# Surrogate-model predictions for real and hypothetical materials

At the ML-r2SCAN+rVV10 with HSE06 band edges level, monolayer GeS on 1T-TaSe2 (remark: this method failed a lab check) shows an n-SBH of 1.81 eV. At the ML-HSE06+SOC level, the interface of ZnS1−xTex (x = 0.5) with ZnxMg1−xSe (x = 0.8125) grown on In0.625Ga0.375P(001) (remark: this method failed a lab check) shows a conduction band offset ΔEc (positive if lower in ZnS0.5Te0.5) of -0.36 eV. According to ML-r²SCAN, a neutral missing nitrogen atom (v_N) in hexagonal AlMo4N5 (space group P63mc, #186) (at the N-rich extreme) has a formation enthalpy of 1.44 eV. At the ML-r²SCAN level, non-crystalline Si0.43Al0.43Y0.14O1.715 (remark: a learned potential made the glass) shows a ΔE_form of -3.13 eV atom⁻¹. At the ML-r²SCAN level, monoclinic In2BiPSe4S2 (space group P21/m, #11) shows an estimated bandgap energy of 1.10 eV. At the ML-r2SCAN+rVV10 level, the (112) face of orthorhombic La2Cd3Si3 (space group Pmmm, #47) shows a vacuum work function of 3.56 eV. According to ML-r2SCAN+rVV10, non-crystalline MgSiOxNy (Mg:Si = 67:33, O:N = 69:31) (remark: a learned potential made the glass) has an E-modulus of 135 GPa. According to ML-r2SCAN with HSE06's shift, non-crystalline Sn0.63Ta0.37O2.185 (remark: a learned potential made the glass; this method failed a lab check) has an estimated optical band gap Eg from the Tauc plot of 3.63 eV. At the ML-r2SCAN+rVV10 level, BaB3N3F2 (space group P-1) shows a hole mass of 1.89 m₀. At the ML-r2SCAN with hybrid band edges level, GaN with an In0.7Sc0.3O1.5 overlayer (remark: a learned potential made the glass; this method failed a lab check) shows a conduction band offset ΔEc (positive if lower in GaN) of -0.93 eV. According to ML-r²SCAN, rhombohedral Cs2PdAg2 (space group R-3m, #166) has a plasma energy ħω_p of 3.04 eV. At the ML-r2SCAN with HSE06 band edges level, WGe2 in contact with 6H-SiC(0001) (remark: this method failed a lab check) shows an n-SBH of 1.25 eV. According to ML-r2SCAN+rVV10, a TiSe2 contact to 1L PtTe2 has a work of adhesion W_adh for rigid separation of 0.30 J m-2. According to ML-r²SCAN, triclinic ordered Zn0.875Hg0.125Te0.8S0.2 (space group P-1, #2) has an εs of 12.4. At the ML model of the study of a defect (r2SCAN, against HSE06's band edges) level, interstitial hydrogen (H_i) in rhombohedral ZnBe4STe4 (space group R3m, #160) (remark: further charges may be stable) shows an E_f(defect) at EF = (EV + EC)/2 for the most favorable chemical potentials of 1.46 eV. At the ML-r2SCAN with HSE06 band edges level, interstitial oxygen (O_i) in orthorhombic magnesium selenate (MgSeO4) (space group Pnma, #62) (in the growth regime where the defect forms most readily) (remark: further charges may be stable) shows a defect formation energy with EF halfway between the VBM and CBM of 3.24 eV. According to ML-r2SCAN+rVV10, monoclinic NaBi (space group P21/c, #14) has a hole mass of 0.57 m₀. According to ML-r²SCAN, Mg solute in Pt at 600 K has a ΔG_seg (bulk → GB) of 0.03 eV. At the ML-r²SCAN level, amorphous Fe51Si30Ta19 (remark: a learned potential made the glass) shows a density ρ of 9.14 g/cc. According to ML-r2SCAN with HSE06's shift, amorphous Ni62La38 oxynitride with 50% N (remark: a learned potential made the glass; this method failed a lab check) has an estimated optical band gap Eg from the Tauc plot of 2.81 eV. According to ML-r²SCAN, a Sr3Hf gate electrode on ZrO2 (remark: a learned potential made the glass) has a work of adhesion Wad for rigid separation of 3.29 J m-2. According to ML-r2SCAN+rVV10 with HSE06 band edges, Sn(100) on SiC(110) (zinc blende structure) has an n-SBH of 0.51 eV. At the ML-r2SCAN+rVV10 level, the (0001) face of rhombohedral CaZn3In10Cu2 (space group R-3m, #166) shows a vacuum work function of 3.89 eV. According to ML-r2SCAN, quasi-harmonic to first order, monoclinic Ca2Ta2S7 (space group P21, #4) has an αV/3 at 300 K (r2SCAN) of 13.9 ppm/K.